# Approximate values from a learned model for possibly hypothetical materials (not calculations)

* LiZnNbO₄ in P4₃22, (100) slab, from the bulk band edges: ML-hybrid DFT (HSE06) E_vac − E_VBM 7.35 eV
* Ir₂S₃ in Pbcn, (100) slab, from the bulk band edges: ML-hybrid DFT (HSE06) E_vac − E_VBM 5.64 eV